Surrogate-model predictions

Formula & Space group & Case & Method & Migration barrier [eV] \\
\hline
HfO2 & P21/c, no. 14 & As_i diffusion, monoclinic, charge state +5 & ML-predicted DFT-HSE06 & 2.9 \\